formula	space group	case	functional	energy cost of swapping two nearby atoms [eV]
Ga2V3O8	R-3m	Ga and V on each other's sites, charge: 0	ML-r²SCAN	0.43
Nb3CuIr4Pd9	Pm-3m	Nb and Pd on each other's sites, charge: 0	ML-r²SCAN	0.90
Ac2PuO6	Pnnm	Ac and Pu on each other's sites, charge: 0	ML-r²SCAN	2.69
Ag2HgSnS4	I-42m	Ag and Hg on each other's sites, charge: 0	ML-r2SCAN+rVV10	0.14
ZrAs2O7	Pa-3	As and Zr on each other's sites, charge: 0	ML-r²SCAN	2.43
SrY2S3	P-3m1	Sr and Y on each other's sites, charge: 0	ML-r²SCAN	0.30
VGeTe6	Pca2_1	Ge and V on each other's sites, charge: 0	ML-r2SCAN+rVV10	1.06
Sc4Zr3N8	R-3m	Sc and Zr on each other's sites, charge: 0	ML-r²SCAN	-0.25
Cr2GeO4	Fddd	Cr and Ge on each other's sites, charge: 0	ML-r2SCAN+U	3.04
LaPd2Sc2	P4/nmm	Sc and Pd on each other's sites, charge: 0	ML-r²SCAN	1.32
Re3CoB3	Cmcm	Co and B on each other's sites, charge: 0	ML-r²SCAN	1.76
GeNO3F	P2_1/c	F and O on each other's sites, charge: 0	ML-r2SCAN+rVV10	1.45
Nb3Pt	Pm-3n	Nb and Pt on each other's sites, charge: 0	ML-r²SCAN	0.70
Al2AsP	R3m	As and Al on each other's sites, charge: 0	ML-r2SCAN+rVV10	3.23
Ir6Rh7Al16	Fm-3m	Al and Rh on each other's sites, charge: 0	ML-r²SCAN	1.90
LuUO4	R-3m	U and Lu on each other's sites, charge: 0	ML-r2SCAN+U	1.04
BiOS	P-1	Bi and S on each other's sites, charge: 0	ML-r2SCAN+rVV10	2.95
ordered Ge0.5Si0.5O2	I4_1md	Si and Ge on each other's sites, charge: 0	ML-r²SCAN	-0.12
Mg6AlO8	Fm-3m	Al and Mg on each other's sites, charge: 0	ML-r²SCAN	0.90
Ag2BeSnS4	I-4	Ag and Be on each other's sites, charge: 0	ML-r²SCAN	0.75
Sr2MnAu3Ge4	P-4m2	Mn and Au on each other's sites, charge: 0	ML-r²SCAN	0.10
ordered Ga0.75Al0.25P	P-43m	Al and Ga on each other's sites, charge: 0	ML-r²SCAN	-0.01
ZrRuSc	F-43m	Sc and Zr on each other's sites, charge: 0	ML-r²SCAN	-0.31
Ba2Zn4Ir7Au5	Cmmm	Ba and Au on each other's sites, charge: 0	ML-r²SCAN	3.27